Calculated results with some random noise added

Q: What does approximate HSE06 give for a complex of a Mg atom occupying an Al site and Zn replacing an Al atom in α-Al2O3 in R-3c?
A: The thermodynamic +1/0 level above the valence band is 0.62 eV.

Task: estimate the approximate HSE06 result for the C_Ga-V_Ga pair in wurtzite GaN in P63mc.
Answer: position of the 0/-1 level above the VBM 1.63 eV

Q: What does approximate HSE06 give for As substituting for Si next to interstitial H in quartz (SiO2) in P3221 (remark: As_Si–H_i(+2) is lower with its parts further apart)?
A: The thermodynamic charge transition level (+2/0) from the valence band is 2.34 eV.

Q: What does approximate HSE06 give for a vacancy of C next to a vacancy of C in β-SiC?
A: The binding energy (positive if they attract) (Fermi level at the conduction band's bottom) is 1.72 eV.

Task: estimate the approximate HSE06 result for a complex of La at a Hf site and a W_Hf substitution in monoclinic HfO2.
Answer: E(+2/+1) − E_VBM 0.93 eV

Task: estimate the approximate HSE06 result for chlorine replacing an oxygen atom paired with substitutional strontium on the zirconium sublattice in monoclinic ZrO2 in P21/c.
Answer: binding energy when E_F lies at mid-gap 1.04 eV